Estimates for ideal, clean interfaces

R-3m Y2C(0001) on a Fm-3m NdN(100) substrate by ML-predicted r2SCAN+rVV10 (remark: this method failed a lab check: work of separation) → separation work 1.44 J/m^2
I4/mmm Ba2SnO4(001) on a R-3m KTbS2(10-14) substrate by ML-predicted r2SCAN+rVV10 → separation work 0.97 J/m^2
Fe(110) coating on LaOCl(001) (matlockite structure) by ML-predicted r2SCAN+rVV10 (remark: this method failed a lab check: a work of adhesion's change between two substrates) → ideal work of separation (W_sep) 0.69 J/m^2
C2/m Ni3Sn4(001) on a P63/mmc PdTe(0001) substrate by ML-predicted r2SCAN+rVV10 → separation work 2.13 J/m^2
P63/mmc Ti(0001) on P63mc PbI2(0001) by ML-predicted r2SCAN+rVV10 (remark: this method failed a lab check: work of separation) → separation work 1.49 J/m^2
P63/mmc NiSb(10-11) on F-43m CuI(100) by ML-predicted r2SCAN+rVV10 (remark: this method failed a lab check: work of separation) → separation work 0.99 J/m^2
Pnma PdSi(101) on a Pnma CsPbBr3(010) substrate by ML-predicted r2SCAN+rVV10 (remark: this method failed a lab check: work of separation) → separation work 0.69 J/m^2
Pm-3m FeRh(100) on an Ibam SiSe2(010) substrate by ML-predicted r2SCAN+rVV10 (remark: this method failed a lab check: work of separation) → separation work 1.88 J/m^2
P42/mnm TaO2(100) on a P42/mnm MoO2(001) substrate by ML-predicted r2SCAN+rVV10 → separation work 1.4 J/m^2
P-6m2 WC(10-10) on a Fm-3m Co2MnSi(211) substrate by ML-predicted r2SCAN+rVV10 → separation work 4.18 J/m^2
P63/mmc Ti(10-10) on an I4/mcm CuAl2(110) substrate by ML-predicted r2SCAN+rVV10 → separation work 3.87 J/m^2
P213 CoSi(110) on an I4/m Zr5Te4(100) substrate by ML-predicted r2SCAN+rVV10 → separation work 1.45 J/m^2